compound; space group; system; theory; remark; transition level above valence band (+1/0) [eV]
ordered Hf0.75Ti0.25S2; R-3m; Nb incorporated on the Ti sublattice (Nb(Ti)); ML-r²SCAN+rVV10 with HSE06 band edges; further charges may be stable; 0.99
Cd2OSe; I-42d; Pm incorporated on the Cd sublattice (Pm(Cd)); ML-r²SCAN with HSE06 band edges; "further charges may be stable; 4f levels left out"; 0.82
ZnAl2SnP4; I-4; P vacancy defect (v(P)); ML-r²SCAN with HSE06 band edges; further charges may be stable; 1.17
LiNb3O8 (lithium triniobate); Cmcm; N incorporated on the O sublattice (N(O)); ML-HSE06 hybrid DFT; further charges may be stable; 1.03
Sr4AlNbO8; P21/c; Li incorporated on the Sr sublattice (Li(Sr)); ML-HSE06 hybrid DFT; further charges may be stable; 0.57
BiCuO2; P21/m; Sn incorporated on the Bi sublattice (Sn(Bi)); ML-DD-RSH-CAM; further charges may be stable; 1.68
RaCa2AlO4F; I4/mcm; Cl on O's site; ML-HSE06 hybrid DFT; further charges may be stable; 5.71
C10H12La2O16; P21/c; Cu incorporated on the O sublattice (Cu(O)); ML-HSE06 hybrid DFT; further charges may be stable; 2.92